Neural-network predictions for materials that may not exist (not calculations):

MgMnTe4 in P21/c by ML-r2SCAN+rVV10 => average LTC at 300 K excluding isotope scattering, from r2SCAN Boltzmann transport calculations 2.19 W m-1 K-1
Mg$_2$CdZnTe$_4$ in #111 by ML-r2SCAN meta-GGA => average LTC at 300 K excluding isotope scattering, from r2SCAN Boltzmann transport calculations 6.6 W m-1 K-1
Mg$_3$FeGe$_2$O$_8$ in #26, T/K = 300 by ML-r2SCAN+U => lattice contribution to thermal conductivity in the isotopically pure limit 10.7 W m-1 K-1
CuZn$_2$GaSe$_4$ in #121 by ML-r2SCAN+rVV10 => average LTC at 300 K excluding isotope scattering, from r2SCAN Boltzmann transport calculations 10.1 W m-1 K-1
V$_{16}$Bi$_8$Te$_{24}$I$_7$Cl in #1, T/K = 300 by ML-r2SCAN meta-GGA => lattice contribution to thermal conductivity in the isotopically pure limit 1.51 W m-1 K-1
Li$_2$Tl$_2$SeS$_3$ in #216, T/K = 300 by ML-r2SCAN+rVV10 => lattice contribution to thermal conductivity in the isotopically pure limit 3.23 W m-1 K-1
Si4Ge2SeS6 in P3m1 by ML-r2SCAN meta-GGA => average LTC at 300 K excluding isotope scattering, from r2SCAN Boltzmann transport calculations 9.7 W m-1 K-1
Ca$_6$CoN$_5$ in #193, T/K = 300 by ML-r2SCAN+rVV10 => lattice contribution to thermal conductivity in the isotopically pure limit 5.0 W m-1 K-1